Properties predicted by machine learning for materials that may not exist (not simulated directly)

According to ML-r2SCAN meta-GGA, non-crystalline Ta₀.₆₇B₀.₃₃ (remark: a learned potential made the glass) has a density (d) of 14.62 g/cm3. At the ML-r²SCAN+rVV10 with HSE06 band edges level, Sb on Se's site in Zn4TeSe3 [R3m] (remark: further charges may be stable) shows an acceptor ionization energy (0/1-) of 0.18 eV. At the ML-r2SCAN meta-GGA level, MnAl₂GeTe₂P [P3, trigonal] shows an electronic contribution to the dielectric constant from r2SCAN of 9.4. At the ML-r²SCAN+U level, SrBi7Mn7TiO22 [Cm] shows an estimated band gap of 0.39 eV. At the ML-r²SCAN+rVV10 with HSE06 band edges level, ThNi₂ (101̄0) on top of ZnGeAs₂ (110) (remark: this method failed a lab check) shows an n-type barrier height of 0.53 eV. According to ML-r²SCAN+rVV10, a Cd (0001) coating on SrO (110) (remark: this method failed a lab check) has a work of separation W_sep of 1.15 J m⁻². According to ML-r2SCAN meta-GGA, DyAgTe2 [Pnma] has a shear modulus of 19.4 GPa. According to ML-r2SCAN meta-GGA, Zr₂P₃NO₁₃ [Cc, monoclinic] has a high-frequency dielectric constant of 2.95. At the ML-r²SCAN with HSE06's shift level, amorphous W58Si26Ta16 oxide (remark: a learned potential made the glass; this method failed a lab check) shows an estimated optical gap E_opt from Tauc extrapolation of 4.16 eV. At the ML-r2SCAN meta-GGA level, a neutral Ga vacancy in GaF [Pm3̄m, cubic] (Ga-rich) shows a formation energy E_f of -0.35 eV. According to ML-HSE06+SOC, the InₓGa₁₋ₓP (x = 0.25)/In₀.₀₆₂₅Ga₀.₉₃₇₅P₀.₇₅Sb₀.₂₅ interface on a (001) InP substrate (remark: this method failed a lab check) has a band offset CBM(second layer) − CBM(first layer) of 0.03 eV. According to ML-r²SCAN+rVV10, the (102̄) surface of TlInBr₃ [P2₁/c, monoclinic] (from the bulk band edges) has an ionization energy of 6.24 eV. At the ML-r²SCAN+rVV10 with HSE06 band edges level, R-3m Sr2NI(10-14) on Fm-3m K2O(110) shows a band offset VBM(film) − VBM(substrate) of 0.68 eV. According to ML-r2SCAN meta-GGA, Hf5FeCo4 [P4/mmm] has a Drude plasma energy ħΩ_p of 3.87 eV. At the ML-r2SCAN meta-GGA level, the (001) surface of MgRh₂Ge₂ [P2₁/m, monoclinic] shows a surface energy per unit area of 1.15 J m⁻². According to ML-r²SCAN+rVV10, Ta₂N (0001)/trigonal SiO₂ (101̄1), coincidence cell 4 (remark: this method failed a lab check) has a work of separation W_sep of 3.13 J m⁻². At the ML-r²SCAN+rVV10 with HSE06 band edges level, Fm-3m Rh(100) on P-3m1 SnS2(0001) (remark: this method failed a lab check) shows an n-type barrier height of 0.71 eV. At the ML-HSE06 hybrid DFT level, the (101) surface of NaReO4 [I41/a] (from the bulk band edges) shows an ionization energy of 8.11 eV. According to an ML model of a calculation of effective masses (r²SCAN on HSE06's structure, without spin-orbit coupling), Hf₂ON₂ [P1, triclinic] has a direction-averaged hole mass of 1.84 m_0. According to ML-r2SCAN meta-GGA, Sc₄As₃Se [Cmmm, orthorhombic] (remark: without LO-TO splitting) has an ω_max(Γ) of 279 cm^-1. At the ML model of a dielectric-dependent hybrid+SOC level, the BiGaO₃/SrZrₓSn₁₋ₓO₃ (x = 0.5) interface on a (001) KTaO₃ substrate (remark: this method failed a lab check) shows a band offset CBM(second layer) − CBM(first layer) of 2.31 eV. According to ML-r2SCAN meta-GGA, VPt3 on AlN(0001) has an interfacial energy σ of 1.87 J m⁻². According to ML-r2SCAN meta-GGA, a neutral Ba vacancy in ordered Ba₀.₃₇₅Sr₀.₁₂₅Ca₀.₅ [I4/mmm, tetragonal] (Ba-rich) has a formation energy E_f of 1.01 eV. According to ML-r²SCAN+rVV10 with HSE06 band edges, CrB (010) on top of LiF (100) (remark: this method failed a lab check) has an n-type barrier height of 4.83 eV.